Surrogate-model predictions for possibly hypothetical materials (not simulated directly)

| crystal | space group | functional | ΔE_f [eV/atom] |
|---|---|---|---|
| tetragonal GaIn2Mg9 | P4/mmm | ML-r²SCAN | -0.10 |
| trigonal CO4Tl4 | P-3m1 | ML-r²SCAN | -0.97 |